Calculated results with some random noise added

{"compound": "4H-SiC", "space_group": "P63mc, No. 186", "system": "defect pair of a N interstitial defect and a P-on-Si substitution (N_i–P_Si)", "method": "approximate HSE", "remark": "N_i can rearrange into a lower defect", "binding energy (positive if they attract) (Fermi level at the valence band's top) [eV]": -0.02}
{"compound": "polar orthorhombic HfO2", "space_group": "Pca21, No. 29", "system": "defect pair of a N-on-O substitution and an Al-on-Hf substitution (NO–AlHf)", "method": "approximate HSE", "transition level above valence band (+3/+1) [eV]": 2.16}
{"compound": "rhombohedral perovskite LaAlO3", "system": "defect pair of the La vacancy and a N-on-O substitution (VLa–NO)", "method": "approximate HSE", "transition level above valence band (+3/+2) [eV]": -0.26}
{"compound": "beta-Ga2O3", "space_group": "C2/m", "system": "N on O's site next to Zn on Ga's site", "method": "approximate HSE", "remark": "N_O–Zn_Ga(+6) is lower with its parts further apart; N_O–Zn_Ga(+6) may not be converged; the host may rearrange around N_O–Zn_Ga(+4)", "transition level above valence band (+6/+4) [eV]": 0.31}